Estimated by a model fitted to DFT

- Mo (110)/wurtzite CuI (10-10): ML-estimated r2SCAN+rVV10 (remark: this method failed a lab check: work of separation) ideal work of separation (W_sep) 2.1 J/m^2
- Bi (01-12)/TiW (110) [bcc (110)]: ML-estimated r2SCAN+rVV10 ideal work of separation (W_sep) 2.51 J/m^2
- CaMg2Bi2 (0001)/AlAs (111)A: ML-estimated r2SCAN+rVV10 ideal work of separation (W_sep) 1.05 J/m^2
- Pt2Si3 (10-10)/Nb (100): ML-estimated r2SCAN+rVV10 ideal work of separation (W_sep) 4.07 J/m^2